Calculated results with some random noise added

## rock-salt MgO, Ga_Mg substitution beside a B atom occupying a Mg site
approximate HSE06 results
remark: B_Mg–Ga_Mg(-2) has rearranged away from the named sites
energy released by the reaction B_Mg(-1) + Ga_Mg(-1) → B_Mg–Ga_Mg(-2): 1.39 eV

## wurtzite BeO, B_Be substitutional defect in the first coordination shell of substitutional Li on the Be site
approximate HSE06 results
remark: some electrons of B_Be–Li_Be(-4) may be the host's own; B_Be–Li_Be(-4) may not be converged
binding energy of the complex formed via B_Be(-3) + Li_Be(-1) → B_Be–Li_Be(-4): -1.39 eV

## α-Al2O3, Hf on Al's site next to Zr on Al's site
approximate HSE06 results
remark: some electrons of Hf_Al–Zr_Al(-3) may be the host's own; some electrons of Hf_Al(-2) may be the host's own
energy released by the reaction Hf_Al(-2) + Zr_Al(-1) → Hf_Al–Zr_Al(-3): 1.88 eV

## Ge-I, 1NN complex of a vacancy on the Ge sublattice with Sb substituting for Ge
approximate HSE06 results
-2/-3 ionization level above the VBM: 0.79 eV

## rutile SnO2, Al on Sn's site next to Sb on Sn's site
approximate HSE06 results
binding energy of the complex formed via Al_Sn(0) + Sb_Sn(+1) → Al_Sn–Sb_Sn(+1): 0.18 eV

## polar orthorhombic HfO2, Sr on Hf's site next to Ta on Hf's site
approximate HSE06 results
binding energy (positive if they attract) (Sr_Hf(-2) + Ta_Hf(0) → Sr_Hf–Ta_Hf(-2)): 0.59 eV

## zircon, ZrSiO4, diffusing As interstitials [-1]
approximate r2SCAN results
activation energy for migration (along [0 0 1]): 0.02 eV

## hexagonal GaN, complex of a single Sn atom replacing Ga and Sn substituting for Ga at nearest-neighbour separation
approximate HSE06 results
remark: at or just beyond a band edge in HSE06
+1/0 level relative to the VBM: 3.12 eV

## hexagonal La2O3, complex of aluminum replacing a lanthanum atom and an extra, interstitial oxygen atom
approximate HSE06 results
remark: the host may rearrange around Al_La–O_i(+2)
thermodynamic charge transition level (+2/+1) from the valence band: 1.12 eV

## wurtzite AlN (P63mc), C_N-Y_Al complex
approximate HSE06 results
binding energy for C_N(+3) + Y_Al(0) → C_N–Y_Al(+3): 0.82 eV

## ZB InP, C occupying one P site immediately neighbouring one Zn atom in place of a host In atom
approximate HSE06 results
binding energy (Fermi level at the conduction band's bottom): -0.51 eV

## silicon, gold atom occupying a silicon site next to antimony in place of one silicon atom
approximate HSE06 results
+1/0 ionization level above the VBM: 0.18 eV

## 4H-SiC, C on Si's site next to interstitial N
approximate HSE06 results
remark: C_Si–N_i(0) can rearrange into a lower defect; C_Si–N_i can rearrange into a lower defect; N_i can rearrange into a lower defect
binding energy (positive if they attract) (C_Si(0) + N_i(0) → C_Si–N_i(0)): 1.73 eV

## SrTiO3 (I4/mcm), Cl hopping via vacancies, tetragonal, on O's site, paired with a vacancy of O, charge +3
approximate r2SCAN results
remark: The guest and the vacancy have formal charges of one sign, so they may repel, and be kept together only by the definition
activation energy for migration (in all three dimensions): 0.33 eV

## zinc-blende GaAs, Mg atom occupying a Ga site paired with an As vacancy
approximate HSE06 results
position of the 0/-1 level above the VBM: 0.86 eV

## anatase TiO2, F_O-Nb_Ti complex
approximate HSE06 results
binding energy at E_F = the conduction band's bottom: -0.26 eV